{"formula": "crystalline WTiAu2 on a-Al2O3", "xc": "ML-DFT-r2SCAN", "remark": "a learned potential made the glass; this method failed a lab check", "effective work function [eV]": 4.40}
{"formula": "Sc5S7", "sg": "C2/m", "case": "(010) surface", "xc": "ML-DFT-r2SCAN", "work function [eV]": 3.93}
{"formula": "α-Ti3SiC2(0001)/trigonal BiPO4(0001) interface", "xc": "ML-r2SCAN+rVV10 with HSE06 band edges", "remark": "this method failed a lab check", "electron barrier [eV]": 1.84}
{"formula": "interface between Pt3Sn(111) and ZrN(110) (rock salt structure)", "xc": "ML-r2SCAN+rVV10", "remark": "this method failed a lab check", "work of separation [J/m²]": 3.38}
{"formula": "lithium scandium oxide (Li4Sc2O5)", "sg": "No. 65", "xc": "ML-DD-r2SCANH with spin-orbit coupling", "estimated band gap [eV]": 6.71}
{"formula": "monolayer MoSe2 on VTe2", "xc": "ML-r2SCAN+rVV10", "unrelaxed work of separation [J/m²]": 0.30}
{"formula": "a-Sc0.8Ga0.2O1.29N0.14/Si heterojunction", "xc": "ML-r2SCAN with hybrid band edges, after melting in r2SCAN", "remark": "this method failed a lab check", "electron barrier [eV]": 1.35}
{"formula": "amorphous Al44Si33B23 oxide", "xc": "ML-DFT-r2SCAN", "remark": "a learned potential made the glass", "static dielectric constant": 5.26}
{"formula": "amorphous Sb62Y38 oxide", "xc": "ML-DFT-r2SCAN", "remark": "a learned potential made the glass", "estimated gap with tail states [eV]": 2.97}
{"formula": "Fm-3m PbSe(111) on P63/mmc BN(0001)", "xc": "ML-r2SCAN+rVV10 with HSE06 band edges", "valence offset (film less substrate) [eV]": 2.86}
{"formula": "SiSeS", "sg": "No. 65", "case": "Bi replacing Si", "xc": "ML-DFT-HSE06", "remark": "further charges may be stable", "transition level above valence band (+1/0) [eV]": 0.83}
{"formula": "interface between Mo(110) and SrMoO4(112) (scheelite structure)", "xc": "ML-r2SCAN+rVV10 with HSE06 band edges", "electron barrier [eV]": 0.79}
{"formula": "iridium", "sg": "No. 225", "case": "dilute solid solution of aluminum", "xc": "ML-DFT-r2SCAN", "heat of solution from its element [eV]": -1.69}
{"formula": "Zr3In/Si(111) stack, with Li segregation", "xc": "ML-r2SCAN with HSE06 band edges", "remark": "this method failed a lab check", "electron barrier [eV]": 0.28}
{"formula": "Mn6Sn3Se8S4", "sg": "No. 53", "case": "(111)-oriented surface", "xc": "ML-DFT-r2SCAN", "ionization potential [eV]": 5.21}
{"formula": "amorphous Si64Bi24Zr12 oxide", "xc": "ML-DFT-r2SCAN", "remark": "a learned potential made the glass", "static dielectric constant": 8.5}
{"formula": "BaLa2S4", "sg": "I-42d", "case": "at 300 K", "xc": "ML-r2SCAN+rVV10", "isotopically pure lattice thermal conductivity [W/(m K)]": 2.05}
{"formula": "yttrium magnesium selenide (Y2MgSe3)", "sg": "No. 139", "xc": "ML-r2SCAN+D4", "shear modulus [GPa]": 40.3}
{"formula": "sodium aluminum sulfide (NaAlS2)", "sg": "No. 122", "case": "Au replacing S", "xc": "an ML model of the study of a defect (r2SCAN+rVV10, against HSE06's band edges)", "remark": "further charges may be stable", "defect's formation energy in mid-gap, under the growth that favours it [eV]": 2.08}
{"formula": "interface of AgNbO3 with LaGa0.5In0.5O3 on a (001) SrTiO3 substrate", "xc": "an ML model of a dielectric-dependent hybrid with spin–orbit coupling", "remark": "this method failed a lab check", "hole barrier from the first layer into the second [eV]": 0.97}
{"formula": "RbRhTeO6", "sg": "No. 149", "xc": "ML-DFT-HSE06", "electronic permittivity": 4.21}
{"formula": "MoRh3/AlAs(110) stack", "xc": "ML-r2SCAN with HSE06 band edges", "remark": "this method failed a lab check", "electron barrier [eV]": 0.83}
{"formula": "radium molybdenum oxide (Ra3MoO6)", "sg": "No. 14", "xc": "ML-DFT-HSE06", "electronic permittivity": 4.32}
{"formula": "melt-quenched amorphous Al0.69Si0.21Hf0.1O1.655", "xc": "ML-DFT-r2SCAN", "remark": "a learned potential made the glass", "static dielectric constant": 8.4}